Surrogate-model predictions

corundum Al2O3 (R-3c, No. 167), migration of the N interstitial, q = -1 by estimated DFT-r2SCAN → migration barrier 1.8 eV
o-HfO2 (Pca21, No. 29), B_{Hf}–F_{O} by surrogate DFT-HSE06 → pair binding energy for (B_{Hf}–F_{O})′′′′ from B_{Hf}′′′ + F_{O}′ (isolated defects minus complex) 1.1 eV
4H-SiC, Ni_{Si}–Sn_{C} by ML-DFT-HSE06 (remark: shallow levels aren't counted) → (+/0) donor level above the valence band 0.84 eV
Hf1 O4 Zr1 (Pc, No. 7), Ba_{Hf}–Na_{Hf}, alloy in an ordered configuration by ML-estimated DFT-HSE06 → pair binding energy for (Ba_{Hf}–Na_{Hf})^{•} from Ba_{Hf}^{•} + Na_{Hf}^{×} (isolated defects minus complex) 1.37 eV